formula, symmetry, method, remark, result
Fe5Si, No. 164, ML-DFT (PBEsol), -, resistivity ρ at 300 K 25 μΩ-cm
CuAu(110)/BaCu2Se2(100) interface, -, ML-r2SCAN+rVV10, this method failed a lab check, interfacial work of separation 1.8 J/m^2